ML-r2SCAN predicts that monoclinic Al2V2Ni3Bi18Rh7 (Pm) has a N(EF) of 0.337 per eV per atom.

ML-r2SCAN predicts that a neutral Cr monovacancy (V_Cr) in cubic CrIr3 (Pm-3m) (μ_Cr at the Cr-rich limit) has a change in net magnetic moment of -3.29 Bohr magnetons.